A fitted model's guesses for possibly hypothetical materials:

triclinic O16 P4 Y3 Zr1 (space group #1) | ML-DFT-r2SCAN | estimated band gap 1.2 eV
tetragonal Co2 Pd1 (space group #139) | ML-DFT-r2SCAN | estimated band gap 0.0 eV
Sc3GdN4 (space group P63mc) | ML-DFT-r2SCAN | estimated band gap 1.0 eV
IrPdZnIn (space group F-43m) | ML-DFT-r2SCAN | estimated band gap 0.0 eV
monoclinic Hf1 Li2 S3 (space group #12) | ML-DFT-r2SCAN | estimated band gap 2.1 eV
tetragonal Bi4 Cu2 K1 Mn1 (space group #121) | ML-DFT-r2SCAN | estimated band gap 0.0 eV
K5AuPoO2 (space group P4/mmm) | ML-r²SCAN+rVV10 | estimated band gap 1.4 eV
tetragonal Ga1 Mg3 (space group #139) | ML-DFT-r2SCAN | estimated band gap 0.0 eV
monoclinic As7 P1 S24 (space group #10) | ML-r²SCAN+rVV10 | estimated band gap 1.3 eV
monoclinic C1 O3 Rb2 (space group #11) | ML-DFT-r2SCAN | estimated band gap 4.3 eV
Y2Rh5BeZr2 (space group P4/mbm) | ML-DFT-r2SCAN | estimated band gap 0.0 eV
orthorhombic Mo3 O8 (space group #65) | ML-r²SCAN+rVV10 | estimated band gap 0.0 eV